Na/4H-SiC(000-1) metal-semiconductor junction; ML-r2SCAN; interfacial energy: 1.95 J/m2
Ta-Ti-Nb-V compound Ta17Ti2Nb6V6 (R-3m); ML-r2SCAN; predicted band gap: 0.00 eV
YAsO3 (P1); ML-HSE06; predicted band gap: 4.47 eV
amorphous Hf61Al26Zr13 oxynitride with 29% N; ML-r2SCAN+rVV10 (remark: a learned potential made the glass); energy of formation from the elements: -2.98 eV per atom
Fe3Rh4Pd (Pmmm), (112) surface; ML-r2SCAN; E_ads(N) from r2SCAN: -0.50 eV
La-Pt-Sn compound La2Pt3Sn5 (Cmc21), (100)-oriented surface; ML-r2SCAN; E_surf: 0.89 J/m2
P4/nmm LaCuOSe(100) on P63/mmc WS2(0001); ML-r2SCAN+rVV10 with HSE06 band edges; valence band discontinuity ΔE_v (positive if higher in LaCuOSe): 0.76 eV
BaBiSe2F (P4/nmm), (111) surface, from the bulk band edges; ML-r2SCAN+rVV10; ionization energy: 4.84 eV
IrCdTlH6 (P312), (0001) surface, from the bulk band edges; ML-HSE06; ionization energy: 5.14 eV
MgS/Al0.25Ga0.75As0.8125Sb0.1875 on a (001) InP substrate; ML-HSE06 with spin–orbit coupling (remark: this method failed a lab check); valence band discontinuity ΔE_v (positive if higher in MgS): -2.33 eV
non-crystalline SiO2–B2O3–Li2O (71 mol% SiO2, 18.1 mol% B2O3, 11 mol% Li2O); ML-r2SCAN+rVV10 (remark: a learned potential made the glass); mass density (ρ): 2.16 g/cm³
barium magnesium zirconium oxide (BaMgZr2O6) (Amm2); ML-HSE06; predicted band gap: 4.87 eV
bismuth ruthenium oxide (BiRuO4) (Cmcm); ML-r2SCAN; m_h: 1.43 m₀
magnesium iron oxide (Mg3FeO4) (Pm-3m); ML-HSE06, on the structure from r2SCAN+U; electronic contribution to the dielectric constant: 3.49
non-crystalline Ge12Si12Te71S5 (at.%); ML-r2SCAN with HSE06's shift (remark: a learned potential made the glass; this method failed a lab check); predicted E_g (Tauc): 0.71 eV
silver iron oxide (AgFeO4) (P-1), neutral Ag monovacancy (V_Ag), Ag-rich; ML-r2SCAN+U; formation enthalpy: 2.04 eV
C26H38N2 (P-1); ML-r2SCAN+rVV10; formation energy: -0.08 eV per atom
Sr4Cr8Pd4Se3O21 (C2/c); ML-HSE06; electronic contribution to the dielectric constant: 4.91
Ca12Ti9N4O11 (C2); ML-r2SCAN; mean linear CTE at 300 K: 9.2 ppm/°C
TiRh3/Si(100) metal-semiconductor junction, with segregated Se; ML-r2SCAN with HSE06 band edges (remark: this method failed a lab check); barrier height Φ_Bn: 0.49 eV
Li-Mg-Bi compound LiMgBi (P63/mmc); ML-r2SCAN; incompressibility: 34.7 GPa
GeC (F-43m); ML-HSE06; electronic contribution to the dielectric constant: 7.11
Co-Pd-Zn compound Co4Pd3Zn2 (P-3m1); ML-r2SCAN; plasma frequency: 5.67 eV
NbO(100) on top of FeAs2(101); ML-r2SCAN+rVV10 with HSE06 band edges (remark: this method failed a lab check); barrier height Φ_Bn: 0.76 eV
Na2FeO(BO3) (P21/c), (010)-oriented surface, from the bulk band edges; ML-r2SCAN; ionization energy: 5.17 eV
Ti-Pt-Cu compound TiPt2Cu (P4/mmm); ML-r2SCAN; formation energy: -0.73 eV per atom
Mo with B in solid solution (800 K); ML-r2SCAN; Gibbs energy of GB segregation: -2.91 eV
Si(SeO3)2 (P-3), Se vacancy hopping, ion charge: 2, path: the easiest; ML-HSE06 on a learned potential's paths; E_m: 1.62 eV
ZnCdSe (Zn fraction 0.1875)/Hg0.625Cd0.375S0.75Se0.25 on a (001) InP substrate; ML-HSE06 with spin–orbit coupling (remark: this method failed a lab check); valence band discontinuity ΔE_v (positive if higher in Zn0.1875Cd0.8125Se): 0.00 eV
ZnTi4N3 (P63/mmc), (10-11) surface; ML-r2SCAN; E_surf: 1.98 J/m2
lanthanum aluminum germanide (La2AlGe3) (Pnma), (102)-oriented surface; ML-r2SCAN; E_surf: 0.85 J/m2
lanthanum silver telluride (La5AgTe8) (I-4), Ag monovacancy (V_Ag), in the growth that favours it most; ML-r2SCAN+rVV10 with HSE06 band edges (remark: further charges may be stable); energy of defect formation with the Fermi level at the gap centre: -0.01 eV